Surrogate-model predictions

Compound & Method & Remark & Result \\
\hline
P6/mmm NbAu2(10-11)/R-3c Zr3O(10-11) stack & ML-predicted r²SCAN+rVV10 & - & work per unit area to separate the interface into two free surfaces 3.42 J/m² \\
Pm-3m ScPd3(111) on I4/mcm Ta2Ni(110) & ML-predicted r²SCAN+rVV10 & - & work per unit area to separate the interface into two free surfaces 4.4 J/m² \\
I4/mmm In(110) on P-3m1 BaMg2Sb2(0001) & ML-predicted r²SCAN+rVV10 & this method failed a lab check: work of separation & work per unit area to separate the interface into two free surfaces 0.69 J/m² \\
Im-3m Cs(110) on P21/m Ta2Se3(10-1) & ML-predicted r²SCAN+rVV10 & - & work per unit area to separate the interface into two free surfaces 0.79 J/m² \\
Fm-3m NaF(100)/Fm-3m LaP(100) stack & ML-predicted r²SCAN+rVV10 & - & work per unit area to separate the interface into two free surfaces 0.38 J/m² \\
Pnma Sr2Si(001)/R-3m NaInS2(10-14) stack & ML-predicted r²SCAN+rVV10 & - & work per unit area to separate the interface into two free surfaces 1.04 J/m² \\
Pa-3 FeS2(100)/I4/mmm Sr2TiO4(001) stack & ML-predicted r²SCAN+rVV10 & - & work per unit area to separate the interface into two free surfaces 0.77 J/m² \\
MnP-structured PdSi(111)–Ce(001) interface & ML-predicted r²SCAN+rVV10 & this method has passed no lab check, and failed one on pairs that react & reversible work per unit area to separate the interface into two free surfaces 3.02 J/m² \\
Cmcm TiSi2(001)/P2/c ScNbO4(11-1) stack & ML-predicted r²SCAN+rVV10 & this method failed a lab check: work of separation & work per unit area to separate the interface into two free surfaces 1.17 J/m² \\
Pnma Cr3C(011)/I4/mmm TiGa3(001) stack & ML-predicted r²SCAN+rVV10 & - & work per unit area to separate the interface into two free surfaces 4.42 J/m² \\
Im-3m Na(111)/I4/mcm Nb5Ge3(101) stack & ML-predicted r²SCAN+rVV10 & - & work per unit area to separate the interface into two free surfaces 1.33 J/m² \\
RuAl(110) on Cu2O(111) (cuprite structure) & ML-predicted r²SCAN+rVV10 & this method failed a lab check: a work of adhesion's change between two substrates & reversible work per unit area to separate the interface into two free surfaces 2.47 J/m² \\